# Properties predicted by machine learning for real and hypothetical materials (not calculations)

Calculations on CaPtO3(110) covered by RbI(110) with ML-r2SCAN+rVV10 with HSE06 band edges yield a valence-band offset (RbI minus CaPtO3) of -0.9 eV.

With ML-r2SCAN+rVV10 with HSE06 band edges, we obtain for BaSnO3(100) covered by Bi2MoO6(100), lattice match 2 a valence-band offset (Bi2MoO6 minus BaSnO3) of 0.2 eV.

Calculations on HfO2(010) (Pbca) covered by NaBiO3(0001) with ML-r2SCAN+rVV10 with HSE06 band edges yield a valence-band offset (NaBiO3 minus HfO2) of -0.7 eV.

Calculations on BaSe(100) covered by CaZnF4(001) with ML-r2SCAN+rVV10 with HSE06 band edges yield a valence-band offset (CaZnF4 minus BaSe) of -4.7 eV.

Calculations on P-3m1 Rb2PtC2(10-10) on Pnnm RuAs2(101) with ML-r2SCAN+rVV10 with HSE06 band edges yield a valence-band offset (Rb2PtC2 minus RuAs2) of 0.3 eV.

Calculations on Y2Ti2O7(100) covered by MgB7(011) with ML-r2SCAN+rVV10 with HSE06 band edges yield a valence-band offset (MgB7 minus Y2Ti2O7) of 2.7 eV.

Calculations on La2Si2O7(001) covered by GdTaO4(010) with ML-r2SCAN+rVV10 with HSE06 band edges (remark: 4f levels left out) yield a valence-band offset (GdTaO4 minus La2Si2O7) of -0.3 eV.

With ML-r2SCAN+rVV10 with HSE06 band edges, we obtain for CdTe(110) covered by RuAl2(001) a valence-band offset (RuAl2 minus CdTe) of 1.5 eV.

Calculations on CuAlS2(110) covered by LiBr(110) with ML-r2SCAN+rVV10 with HSE06 band edges yield a valence-band offset (LiBr minus CuAlS2) of -2.1 eV.

With ML-r2SCAN+rVV10 with HSE06 band edges, we obtain for Fm-3m SrF2(110) on F-43m AlP(100), fit 2 a valence-band offset (SrF2 minus AlP) of -5.6 eV.

Calculations on ZrSe3(101) covered by PbTe(100) with ML-r2SCAN+rVV10 with HSE06 band edges yield a valence-band offset (PbTe minus ZrSe3) of 0.4 eV.

Calculations on MgTa2O6(100) covered by RbTbS2(10-14) with ML-r2SCAN+rVV10 with HSE06 band edges (remark: 4f levels left out) yield a valence-band offset (RbTbS2 minus MgTa2O6) of 2.4 eV.

With ML-r2SCAN+rVV10 with HSE06 band edges, we obtain for ZnSe(110) covered by LuNbO4(110) a valence-band offset (LuNbO4 minus ZnSe) of -1.8 eV.

Calculations on SiS2(110) covered by Sr2Ta2O7(010) with ML-r2SCAN+rVV10 with HSE06 band edges yield a valence-band offset (Sr2Ta2O7 minus SiS2) of -0.4 eV.

Calculations on ZnTe(100) covered by cubic LaAlO3(110) with ML-r2SCAN+rVV10 with HSE06 band edges yield a valence-band offset (LaAlO3 minus ZnTe) of -3.0 eV.

Calculations on P3121 AlPO4(10-10) on Fd-3m Ge(100) with ML-r2SCAN+rVV10 with HSE06 band edges yield a valence-band offset (AlPO4 minus Ge) of -6.1 eV.

With ML-r2SCAN+rVV10 with HSE06 band edges, we obtain for P42/mnm GeO2(100) on R-3m KHoS2(10-14) (remark: 4f levels left out) a valence-band offset (GeO2 minus KHoS2) of -2.7 eV.

With ML-r2SCAN+rVV10 with HSE06 band edges, we obtain for ZnO2H2(001) covered by HgF2(100) a valence-band offset (HgF2 minus ZnO2H2) of -0.4 eV.

Calculations on Si3Ge(110) [diamond structure (100)] covered by ScPtSb(110) with ML-r2SCAN+rVV10 with HSE06 band edges yield a valence-band offset (ScPtSb minus Si3Ge) of 0.5 eV.

With ML-r2SCAN+rVV10 with HSE06 band edges, we obtain for Bi2O2Se(101) covered by AgScO2(0001) a valence-band offset (AgScO2 minus Bi2O2Se) of -0.1 eV.

Calculations on InS(100) covered by ScN(100), lattice match 3 with ML-r2SCAN+rVV10 with HSE06 band edges yield a valence-band offset (ScN minus InS) of 2.0 eV.

Calculations on I-42d CaGeN2(001) on I-42m Cu2CdSnS4(001) with ML-r2SCAN+rVV10 with HSE06 band edges yield a valence-band offset (CaGeN2 minus Cu2CdSnS4) of -0.7 eV.

Calculations on P2/c InNbO4(010) on F-43m ZnS(110) with ML-r2SCAN+rVV10 with HSE06 band edges yield a valence-band offset (InNbO4 minus ZnS) of -1.8 eV.

With ML-r2SCAN+rVV10 with HSE06 band edges, we obtain for C2/c BiVO4(010) on P21/m HfS3(001) a valence-band offset (BiVO4 minus HfS3) of -1.1 eV.